Machine-learning estimates (not simulated directly):

According to ML-DFT (r2SCAN), the a-SiO2/a-HfO2 heterostructure with a ternary oxide interlayer of 50 cation% Bi and 50 cation% Ca (remark: a learned potential made the glass; this method failed a lab check; the HfO2 is largely crystalline) has a Vt shift of -0.878 V.
According to ML-DFT (r2SCAN), the a-SiO2/a-HfO2 heterostructure with a ternary oxide interlayer of 50 cation% Ga and 50 cation% Tl (remark: a learned potential made the glass; this method failed a lab check; the HfO2 is largely crystalline) has a Vt shift of -0.747 V.
At the ML-DFT (r2SCAN) level, the a-SiO2/a-HfO2 heterostructure with a ternary oxide interlayer of 50 cation% Gd and 50 cation% Sm (remark: a learned potential made the glass; this method failed a lab check; the HfO2 is largely crystalline) shows a Vt shift of -0.475 V.
At the ML-DFT (r2SCAN) level, the a-SiO2/a-HfO2 heterostructure with a ternary oxide interlayer of 75 cation% Tl and 25 cation% Be (remark: a learned potential made the glass; this method failed a lab check; the HfO2 is largely crystalline) shows a Vt shift of -1.034 V.
At the ML-DFT (r2SCAN) level, amorphous SiO2/HfO2 with an oxide layer of 75% Te and 25% Ho (remark: a learned potential made the glass; this method failed a lab check; the HfO2 is largely crystalline) shows a Vt shift of -0.687 V.
At the ML-DFT (r2SCAN) level, the a-SiO2/a-HfO2 heterostructure with a ternary oxide interlayer of 50 cation% Ga and 50 cation% Tm (remark: a learned potential made the glass; this method failed a lab check; the HfO2 is largely crystalline) shows a Vt shift of -0.078 V.
According to ML-DFT (r2SCAN), amorphous SiO2/HfO2 with a dipole layer of Sm oxide (3.6×10¹⁴ cations/cm²) (remark: a learned potential made the glass; this method failed a lab check; the HfO2 is largely crystalline) has a Vt shift of -0.492 V.
According to ML-DFT (r2SCAN), amorphous SiO2/HfO2 with an oxide layer of 75% Al and 25% Sr (remark: a learned potential made the glass; this method failed a lab check; the HfO2 is largely crystalline) has a Vt shift of -0.286 V.
At the ML-DFT (r2SCAN) level, the a-SiO2/a-HfO2 heterostructure with a ternary oxide interlayer of 75 cation% V and 25 cation% Th (remark: a learned potential made the glass; this method failed a lab check; the HfO2 is largely crystalline) shows a Vt shift of -0.238 V.
According to ML-DFT (r2SCAN), the a-SiO2/a-HfO2 heterostructure with a ternary oxide interlayer of 75 cation% W and 25 cation% Mg (remark: a learned potential made the glass; this method failed a lab check; the HfO2 is largely crystalline) has a Vt shift of -0.194 V.
At the ML-DFT (r2SCAN) level, the a-SiO2/a-HfO2 heterostructure with a ternary oxide interlayer of 50 cation% Cs and 50 cation% Sc (remark: a learned potential made the glass; this method failed a lab check; the HfO2 is largely crystalline) shows a Vt shift of -1.089 V.
At the ML-DFT (r2SCAN) level, amorphous SiO2/HfO2 with an oxide layer of 50% V and 50% Gd, at 3.6×10¹⁴ cations/cm² (remark: a learned potential made the glass; this method failed a lab check; the HfO2 is largely crystalline) shows a Vt shift of -0.260 V.
According to ML-DFT (r2SCAN), the a-SiO2/a-HfO2 heterostructure with a ternary oxide interlayer of 75 cation% Sr and 25 cation% Dy (remark: a learned potential made the glass; this method failed a lab check; the HfO2 is largely crystalline) has a Vt shift of -1.004 V.
According to ML-DFT (r2SCAN), the a-SiO2/a-HfO2 heterostructure with a ternary oxide interlayer of 50 cation% Ca and 50 cation% Nd (remark: a learned potential made the glass; this method failed a lab check; the HfO2 is largely crystalline) has a Vt shift of -0.762 V.
At the ML-DFT (r2SCAN) level, the a-SiO2/a-HfO2 heterostructure with a ternary oxide interlayer of 50 cation% Ga and 50 cation% P (remark: a learned potential made the glass; this method failed a lab check; the HfO2 is largely crystalline) shows a Vt shift of -0.155 V.
According to ML-DFT (r2SCAN), the a-SiO2/a-HfO2 heterostructure with a ternary oxide interlayer of 75 cation% Ag and 25 cation% Nd (remark: a learned potential made the glass; this method failed a lab check; the HfO2 is largely crystalline) has a Vt shift of -0.888 V.
According to ML-DFT (r2SCAN), the a-SiO2/a-HfO2 heterostructure with a ternary oxide interlayer of 50 cation% Sn and 50 cation% Te (remark: a learned potential made the glass; this method failed a lab check; the HfO2 is largely crystalline) has a Vt shift of -0.415 V.
According to ML-DFT (r2SCAN), amorphous SiO2/HfO2 with an oxide layer of 75% Ta and 25% Ag (remark: a learned potential made the glass; this method failed a lab check; the HfO2 is largely crystalline) has a Vt shift of -0.496 V.
At the ML-DFT (r2SCAN) level, the a-SiO2/a-HfO2 heterostructure with a ternary oxide interlayer of 75 cation% Sn and 25 cation% La (remark: a learned potential made the glass; this method failed a lab check; the HfO2 is largely crystalline) shows a Vt shift of -0.196 V.
According to ML-DFT (r2SCAN), the a-SiO2/a-HfO2 heterostructure with a ternary oxide interlayer of 75 cation% Ac and 25 cation% Li (remark: a learned potential made the glass; this method failed a lab check; the HfO2 is largely crystalline) has a Vt shift of -0.701 V.
At the ML-DFT (r2SCAN) level, amorphous SiO2/HfO2 with an oxide layer of Ce, at 10.9×10¹⁴ cations/cm² (remark: a learned potential made the glass; this method failed a lab check; the HfO2 is largely crystalline) shows a Vt shift of -0.486 V.
At the ML-DFT (r2SCAN) level, the a-SiO2/a-HfO2 heterostructure with a ternary oxide interlayer of 50 cation% Dy and 50 cation% Ce (remark: a learned potential made the glass; this method failed a lab check; the HfO2 is largely crystalline) shows a Vt shift of -0.445 V.
According to ML-DFT (r2SCAN), amorphous SiO2/HfO2 with an oxide layer of 50% Hg and 50% La (remark: a learned potential made the glass; this method failed a lab check; the HfO2 is largely crystalline) has a Vt shift of -0.765 V.
At the ML-DFT (r2SCAN) level, the a-SiO2/a-HfO2 heterostructure with a ternary oxide interlayer of 75 cation% Po and 25 cation% Pm (remark: a learned potential made the glass; this method failed a lab check; the HfO2 is largely crystalline) shows a Vt shift of -0.795 V.